# Machine-learning estimates for real and hypothetical materials

| crystal | space group | functional | absorptive part of the interband relative permittivity at 0.5 eV |
|---|---|---|---|
| La2MgPd3 | P-3m1, no. 164 | ML-r2SCAN meta-GGA | 76 |
| Hf2NbAg | P4/mmm, no. 123 | ML-r2SCAN meta-GGA | 64 |
| Ni2SiSb6 | P-31m, no. 162 | ML-r2SCAN meta-GGA | 44 |
| Y2IC | Amm2, no. 38 | ML-r2SCAN meta-GGA | 6 |
| CsMgTl11 | C2/m | ML-r2SCAN+rVV10 | 116 |
| LiPt8 | I4/mmm, no. 139 | ML-r2SCAN meta-GGA | 137 |
| Zn5MgAl6 | Immm, no. 71 | ML-r2SCAN meta-GGA | 85 |
| LaAl2Hf2 | I4/mmm, no. 139 | ML-r2SCAN meta-GGA | 42 |
| MgNi6In5 | Immm, no. 71 | ML-r2SCAN meta-GGA | 13 |
| Ca2Ag3Au2 | C2/m | ML-r2SCAN meta-GGA | 66 |
| Pd6ZnBi2 | C2/m, no. 12 | ML-r2SCAN meta-GGA | 81 |
| ScMnCrSi2 | I-4m2 | ML-r2SCAN meta-GGA | 31 |
| Ca2Au2Sn | C2/c, no. 15 | ML-r2SCAN meta-GGA | 59 |
| ZnRh4In2 | R-3m, no. 166 | ML-r2SCAN meta-GGA | 54 |
| LaCu4Ag8 | I4/mmm, no. 139 | ML-r2SCAN meta-GGA | 129 |
| PdRu6In2 | C2/m, no. 12 | ML-r2SCAN meta-GGA | 108 |